Estimated by a model fitted to DFT

[surrogate hybrid DFT (HSE06)] baddeleyite (zirconium dioxide), Lu-Ge pair (Lu_{Zr}–Ge_{Zr}): E_bind (positive means attraction) for (Ge_{Zr}–Lu_{Zr})^{0} from Ge_{Zr}^{+1} + Lu_{Zr}^{-1} = 0.51 eV
[ML-predicted hybrid DFT (HSE06)] beta-silicon nitride, Te-P pair (Te_{N}–P_{Si}): E_bind (positive means attraction) for (P_{Si}–Te_{N})^{-4} from P_{Si}^{-3} + Te_{N}^{-1} = 1.76 eV
[ML-predicted hybrid DFT (HSE06)] gallium nitride (GaN), H-Zr pair (H_{i}–Zr_{Ga}): E_bind (positive means attraction) for neutral defects = 1.94 eV
[surrogate hybrid DFT (HSE06)] cubic diamond (carbon), F-Be pair (F_{C}–Be_{C}): E_bind (positive means attraction) for (Be_{C}–F_{C})^{0} from Be_{C}^{-1} + F_{C}^{+1} = 5.93 eV
[ML-hybrid DFT (HSE06)] zincblende boron arsenide, Cu-La pair (Cu_{i}–La_{B}): E_bind (positive means attraction) for neutral defects = 0.33 eV
[ML-predicted hybrid DFT (HSE06)] tungstenite (tungsten disulfide) [P6_3/mmc], O-Be pair (O_{S}–Be_{W}): E_bind (positive means attraction) for (Be_{W}–O_{S})^{0} from Be_{W}^{0} + O_{S}^{0} = 0.38 eV
[estimated hybrid DFT (HSE06)] zinc-blende SiGe [F-43m], S on Si's site next to Sb on Si's site, an ordered alloy: E_bind (positive means attraction) for (S_{Si}–Sb_{Si})^{+2} from S_{Si}^{+1} + Sb_{Si}^{+1} = -0.15 eV
[ML-hybrid DFT (HSE06)] ordered Hf0.5Zr0.5O2 [Pc], Sr-C pair (Sr_{Zr}–C_{O}), an ordered alloy: E_bind (positive means attraction) for (C_{O}–Sr_{Zr})^{0} from C_{O}^{+2} + Sr_{Zr}^{-2} = 1.34 eV
[estimated hybrid DFT (HSE06)] 4H-silicon carbide [P6_3mc], Fe-O pair (Fe_{i}–O_{Si}): E_bind (positive means attraction) for (O_{Si}–Fe_{i})^{-2} from O_{Si}^{-2} + Fe_{i}^{0} = 2.44 eV
[ML-estimated hybrid DFT (HSE06)] HfO2 [Pca21], F on O's site next to interstitial Cr: E_bind (positive means attraction) for (F_{O}–Cr_{i})^{-5} from F_{O}^{-1} + Cr_{i}^{-4} = 0.77 eV
[surrogate hybrid DFT (HSE06)] beta-gallium(III) oxide [C2/m], Ni-Fe pair (Ni_{Ga}–Fe_{Ga}): E_bind (positive means attraction) for neutral defects = 0.14 eV
[surrogate hybrid DFT (HSE06)] bixbyite indium(III) oxide [Ia-3], C-S pair (C_{i}–S_{O}): E_bind (positive means attraction) for Fermi level at the host's own trapped hole's level = -4.42 eV
[estimated hybrid DFT (HSE06)] indium phosphide (InP), Si-Sb pair (Si_{In}–Sb_{In}): E_bind (positive means attraction) for Fermi energy at the conduction band edge = -0.06 eV
[estimated hybrid DFT (HSE06)] c-boron nitride, Ti-Re pair (Ti_{B}–Re_{B}): E_bind (positive means attraction) for (Re_{B}–Ti_{B})^{0} from Re_{B}^{0} + Ti_{B}^{0} = 1.51 eV
[ML-estimated hybrid DFT (HSE06)] θ-aluminum oxide, Ta-C pair (Ta_{Al}–C_{O}): E_bind (positive means attraction) for (C_{O}–Ta_{Al})^{+1} from C_{O}^{-1} + Ta_{Al}^{+2} = 2.3 eV
[ML-predicted hybrid DFT (HSE06)] molybdenite (molybdenum disulphide) [P6_3/mmc], Y-Ta pair (Y_{Mo}–Ta_{Mo}): E_bind (positive means attraction) for Fermi energy at the conduction band edge = -0.87 eV
[ML-estimated hybrid DFT (HSE06)] CaF2 [Fm-3m], Mo on Ca's site next to interstitial Cu: E_bind (positive means attraction) for neutral defects = 1.51 eV
[estimated hybrid DFT (HSE06)] diamond cubic Si [Fd-3m], interstitial C next to interstitial Na: E_bind (positive means attraction) for Fermi energy at the valence band edge = 0.31 eV
[ML-hybrid DFT (HSE06)] zinc-blende GaAs [F-43m], Al on Ga's site next to N on As's site: E_bind (positive means attraction) for Fermi energy at the valence band edge = 0.27 eV
[ML-hybrid DFT (HSE06)] cubic Sc2O3 [Ia-3], C on O's site next to interstitial H: E_bind (positive means attraction) for (C_{O}–H_{i})^{+1} from C_{O}^{0} + H_{i}^{+1} = 1.61 eV
[ML-hybrid DFT (HSE06)] aluminum nitride (AlN), Zr-Mn pair (Zr_{Al}–Mn_{Al}): E_bind (positive means attraction) for Fermi energy at the conduction band edge = 0.14 eV
[ML-hybrid DFT (HSE06)] rutile SnO2 [P42/mnm], As on O's site next to interstitial H: E_bind (positive means attraction) for (As_{O}–H_{i})^{+6} from As_{O}^{+5} + H_{i}^{+1} = -1.38 eV
[ML-hybrid DFT (HSE06)] CuAu-I ordered In0.5Ga0.5As [P-4m2], vacancy-W pair (V_{As}–W_{Ga}), an ordered alloy: E_bind (positive means attraction) for neutral defects = 0.36 eV
[ML-estimated hybrid DFT (HSE06)] alpha-quartz silica, Ge-Fe pair (Ge_{Si}–Fe_{Si}): E_bind (positive means attraction) for (Fe_{Si}–Ge_{Si})^{-2} from Fe_{Si}^{-1} + Ge_{Si}^{-1} = -0.54 eV
[estimated hybrid DFT (HSE06)] aluminum arsenide (AlAs), Sc-C pair (Sc_{Al}–C_{As}): E_bind (positive means attraction) for (C_{As}–Sc_{Al})^{-1} from C_{As}^{-1} + Sc_{Al}^{0} = 0.18 eV
[ML-predicted hybrid DFT (HSE06)] wurtzite ZnO [P63mc], Nb on Zn's site next to interstitial Cu: E_bind (positive means attraction) for (Nb_{Zn}–Cu_{i})^{+2} from Nb_{Zn}^{+1} + Cu_{i}^{+1} = -0.3 eV
[estimated hybrid DFT (HSE06)] germanium (Ge), Te-Lu pair (Te_{Ge}–Lu_{Ge}): E_bind (positive means attraction) for neutral defects = 1.78 eV
[ML-estimated hybrid DFT (HSE06)] α-tin monoxide, N-Zr pair (N_{i}–Zr_{Sn}): E_bind (positive means attraction) for (Zr_{Sn}–N_{i})^{+1} from Zr_{Sn}^{0} + N_{i}^{+1} = 0.38 eV
[ML-hybrid DFT (HSE06)] rhombohedral perovskite LAO, Zr-Si pair (Zr_{La}–Si_{O}): E_bind (positive means attraction) for (Si_{O}–Zr_{La})^{0} from Si_{O}^{-1} + Zr_{La}^{+1} = 1.02 eV
[surrogate hybrid DFT (HSE06)] 2H-WSe2 [P63/mmc], N on Se's site next to Na on W's site: E_bind (positive means attraction) for (N_{Se}–Na_{W})^{-3} from N_{Se}^{-1} + Na_{W}^{-2} = -0.05 eV
[estimated hybrid DFT (HSE06)] gallium antimonide (GaSb), K-Fe pair (K_{i}–Fe_{Ga}): E_bind (positive means attraction) for Fermi energy at mid-gap = 0.4 eV
[ML-estimated hybrid DFT (HSE06)] cadmium telluride (CdTe), P-As pair (P_{Te}–As_{Cd}): E_bind (positive means attraction) for (As_{Cd}–P_{Te})^{+2} from As_{Cd}^{+1} + P_{Te}^{+1} = 0.53 eV